ML-DFT (r2SCAN) gives the (011̄1) TiHfN surface (#156) a fluorine adsorption energy calculated with the r²SCAN functional of -3.14 eV.
ML-DFT (r2SCAN) gives the (010) surface of FeGeSb (Pbca) a hydrogen adsorption energy calculated with the r²SCAN functional of -0.18 eV.
ML-DFT (r2SCAN) gives the (113̄) YGe₂Al₃ surface (#12) a sulfur adsorption energy calculated with the r²SCAN functional of -1.86 eV.
ML-RPBE predicts that the (100) MnAu₈Al₂ surface (#2) has a CO adsorption energy (RPBE) of -0.28 eV.
ML-RPBE gives the (110) Mo₄CoP₂ surface (#140) a CO adsorption energy (RPBE) of -1.55 eV.
ML-RPBE gives the (112̄0) ZrRu₆P₄ surface (#187) an OOH adsorption energy (RPBE) of 2.48 eV.
ML-DFT (r2SCAN) predicts that the (110) AgLuTe₂ surface (#122) has a hydrogen adsorption energy calculated with the r²SCAN functional of 1.08 eV.
ML-RPBE predicts that the (001) surface of Ba13Ge2Rh2Au5 (Pmma) has a S adsorption energy (RPBE) of -2.56 eV.
ML-DFT (r2SCAN) gives the (110) Ni₂InY surface (#225) a hydrogen adsorption energy calculated with the r²SCAN functional of -0.87 eV.
an ML model of the study of adsorption in HSE06+D4 (starting from r²SCAN's structures) gives the (201̄) TlSc₃Se₅ surface (#12) an OH adsorption energy (HSE06+D4) of 0.44 eV.
ML-RPBE gives the (110) Pd₄Cu₃H₃ surface (#107) a N adsorption energy (RPBE) of 0.74 eV.
ML-RPBE predicts that the (110) chalcopyrite BeGeP₂ surface has an O adsorption energy (RPBE) of 0.03 eV.